Output of a DFT surrogate for known or invented materials.

ML-r²SCAN run on P6Pt4Sr (space group #12) finished: predicted energy gap = 0.39 eV
ML-r²SCAN run on Ba3Sb4Sn3 (space group #6) finished: predicted energy gap = 0.00 eV
ML-r²SCAN run on Co6Ge5 (space group #11) finished: predicted energy gap = 0.00 eV
ML-r²SCAN run on In2PdSr2 (space group #15) finished: predicted energy gap = 0.00 eV
ML-r²SCAN run on Ba3PtSn2 (space group #15) finished: predicted energy gap = 0.00 eV
ML-r²SCAN run on B4Cr6YZr (space group #47) finished: predicted energy gap = 0.00 eV
ML-r²SCAN run on C3N5Zr6 (space group #164) finished: predicted energy gap = 0.00 eV
ML-r²SCAN+rVV10 run on Zr3Ta2B5 (space group R-3m) finished: predicted energy gap = 0.00 eV
ML-r²SCAN run on ReTi3 (space group #225) finished: predicted energy gap = 0.00 eV
ML-r²SCAN+rVV10 run on B5Sc3Si (space group #189) finished: predicted energy gap = 0.00 eV
ML-r²SCAN+rVV10 run on HO8V3 (space group #7) finished: predicted energy gap = 2.04 eV
ML-r²SCAN run on C2HgN2Sc (space group #194) finished: predicted energy gap = 0.00 eV
ML-r²SCAN+rVV10 run on Sc3TiMnGe4P8 (space group P4/mmm) finished: predicted energy gap = 0.00 eV
ML-r²SCAN run on Al6Pt3Y2 (space group #189) finished: predicted energy gap = 0.00 eV
ML-r²SCAN run on CuS2Zn (space group #115) finished: predicted energy gap = 0.00 eV
ML-r²SCAN run on CaYCuSi3 (space group Fmmm) finished: predicted energy gap = 0.00 eV
ML-r²SCAN+rVV10 run on CsKRb2Se6Zr2 (space group #2) finished: predicted energy gap = 1.98 eV
ML-r²SCAN run on IrNi2Rh3 (space group #12) finished: predicted energy gap = 0.00 eV
ML-r²SCAN run on GeLa3Si2Sn5Zn (space group #25) finished: predicted energy gap = 0.00 eV
ML-r²SCAN+rVV10 run on TiBiSbTe4S2 (space group P-1) finished: predicted energy gap = 0.24 eV
ML-r²SCAN+rVV10 run on Ga2Mg2Se5 (space group #164) finished: predicted energy gap = 0.97 eV
ML-r²SCAN+rVV10 run on C17H16INO (space group P21) finished: predicted energy gap = 3.19 eV
ML-r²SCAN+rVV10 run on Br4Cl12GeMg2Tl2Y2 (space group #163) finished: predicted energy gap = 3.70 eV
ML-r²SCAN run on Ac2ClLa6NO10 (space group #10) finished: predicted energy gap = 2.41 eV